Machine-learning estimates, not calculations

formula & method & remark & result \\
\hline
Lu(101̄1)/ScB₂(0001) & ML-predicted r2SCAN+rVV10 & - & work per unit area to separate the interface into two free surfaces 5.38 J/m2 \\
Ga₄GeO₈(001)/cubic SrZrO₃(100) & ML-predicted r2SCAN+rVV10 & - & work per unit area to separate the interface into two free surfaces 1.73 J/m2 \\
hexagonal Co(101̄0)/Ca₃BN₃(110) & ML-predicted r2SCAN+rVV10 & this method failed a lab check: work of separation & work per unit area to separate the interface into two free surfaces 1.87 J/m2 \\
PtSe₂(0001)/ZnPdF₆(0001) & ML-predicted r2SCAN+rVV10 & this method failed a lab check: work of separation & work per unit area to separate the interface into two free surfaces 0.48 J/m2 \\
Cr₂AlC(0001)/Cr₃C(001) & ML-predicted r2SCAN+rVV10 & - & work per unit area to separate the interface into two free surfaces 6.07 J/m2 \\
Co₂MnSi(111)/KPrTe₂(101̄4) & ML-predicted r2SCAN+rVV10 & this method failed a lab check: work of separation & work per unit area to separate the interface into two free surfaces 1.65 J/m2 \\
K(111)/TaO₂(100) & ML-predicted r2SCAN+rVV10 & - & work per unit area to separate the interface into two free surfaces 0.99 J/m2 \\
CrO₂(110)/HfS₂(0001) & ML-predicted r2SCAN+rVV10 & this method failed a lab check: work of separation & work per unit area to separate the interface into two free surfaces 0.51 J/m2 \\
Sc₅Si₃(0001)/MgAu(111) & ML-predicted r2SCAN+rVV10 & - & work per unit area to separate the interface into two free surfaces 3 J/m2 \\
LaZn(111)/NbIr₃(100) & ML-predicted r2SCAN+rVV10 & - & work per unit area to separate the interface into two free surfaces 3.96 J/m2 \\
RbAgO(110)/RbLaSe₂(112̄0) & ML-predicted r2SCAN+rVV10 & - & work per unit area to separate the interface into two free surfaces 0.5 J/m2 \\
Ni(111) coating on YPO₄(100) (zircon structure) & ML-predicted r2SCAN+rVV10 & this method failed a lab check: a work of adhesion's change between two substrates & reversible work per unit area to separate the interface into two free surfaces 0.9 J/m2 \\
P42/mnm CrO2(101) on P-31c Ti3O(0001) & ML-predicted r2SCAN+rVV10 & - & work per unit area to separate the interface into two free surfaces 5.52 J/m2 \\
Sb₂Te(0001)/TbHg(100) & ML-predicted r2SCAN+rVV10 & - & work per unit area to separate the interface into two free surfaces 2.52 J/m2 \\
Aea2 Si2CN4(100) on R-3c AlF3(01-12) & ML-predicted r2SCAN+rVV10 & - & work per unit area to separate the interface into two free surfaces 0.87 J/m2 \\
P4/mcc TaTe4(100) on P-62m Pt2Ge(10-11) & ML-predicted r2SCAN+rVV10 & - & work per unit area to separate the interface into two free surfaces 1.37 J/m2 \\